A fitted model's guesses for materials that may not exist.

## strontium fluoride chloride (SrClF) in P4/nmm, #129, Cl interstitial, defect formation energy minimized over growth conditions
ML-r²SCAN with HSE06 band edges results
remark: further charges may be stable
formation energy ΔEf with the Fermi level at the center of the bandgap: 3.00 eV

## Cd2GaLiO5Zn in Pm, #6
ML-r²SCAN results
valence-band hole effective mass: 2.02 mₑ

## amorphous Mg56Si37In7 oxide
ML-r²SCAN+rVV10 results
remark: a learned potential made the glass
formation energy per atom: -2.89 eV per atom

## W host with Nb solute at T = 750 K
ML-r²SCAN results
ΔG_seg (bulk → GB): -0.31 eV